MgCd2(PO4)2 (P4/nmm) by ML-DFT (r2SCAN) => high-frequency relative permittivity 2.98
a-S-As (11 at.% As, balance S) by ML-DFT (r2SCAN) (remark: a learned potential made the glass) => static k value 5.30